Machine-learning estimates (not first-principles results):

formula	space group	system	method	surface energy per unit area [J/m2]
K₃Cu₃As₂	R3̄m, #166	(101̄10) face	ML-r2SCAN+rVV10	0.5
Ti3Co	Pnnm	(100) surface	ML-DFT (r2SCAN)	2.1
SrZn2Cr3N4	P4/mmm	(104) surface	ML-DFT (r2SCAN)	1.1
Ba6Cd4Se5S5	P3	(10-10) surface	ML-r2SCAN+rVV10	0.7